Estimated by a model fitted to DFT

- 4H-CSi (P6<sub>3</sub>mc), F<sub>C</sub>–F<sub>C</sub> complex: surrogate HSE06 binding energy (positive if they attract) (Fermi level at mid-gap) 0.93 eV
- HfO<sub>2</sub> (Pca2<sub>1</sub>), Y<sub>Hf</sub>–S<sub>O</sub> complex: ML-predicted HSE06 (remark: shallow levels aren't counted) transition level above valence band (+1/-1) 2.22 eV
- wurtzite GaN (P63mc), Ag on Ga's site next to interstitial O: surrogate HSE06 binding energy (positive if they attract) (Ag_Ga(-1) + O_i(0) → Ag_Ga–O_i(-1)) 0.62 eV
- tetragonal O<sub>2</sub>Zr (P4<sub>2</sub>/nmc), S<sub>i</sub> migration, q=-2: ML-HSE06 migration barrier 1.27 eV
- HfO<sub>4</sub>Zr (Pc), Mn<sub>i</sub>–Si<sub>Hf</sub> complex, ordered alloy: ML-estimated HSE06 (remark: shallow levels aren't counted) transition level above valence band (+4/+3) 1.67 eV